According to ML-DFT-r2SCAN, a V2Ga5/ZnO(000-1) Schottky contact has an interface energy per unit area of 0.56 J/m². At the ML-DFT-r2SCAN level, an Ir2Si/ZnTe(001) Schottky contact shows an interface energy per unit area of 1.24 J/m². According to ML-DFT-r2SCAN, TiGa3 on SiGe(001) has an interface energy per unit area of 1.08 J/m². At the ML-DFT-r2SCAN level, HfZn2 on BP(110) shows an interface energy per unit area of 1.03 J/m². At the ML-DFT-r2SCAN level, a VCoSi/O-terminated diamond(110) Schottky contact shows an interface energy per unit area of -1.73 J/m². At the ML-DFT-r2SCAN level, a FeB4/Si(110) Schottky contact, with Ge segregated at the interface shows an interface energy per unit area of 1.27 J/m². At the ML-DFT-r2SCAN level, a Sr5Si3/4H-SiC(0001) Schottky contact shows an interface energy per unit area of 1.65 J/m². According to ML-DFT-r2SCAN, Ti2N on GaSb(110) has an interface energy per unit area of 1.11 J/m².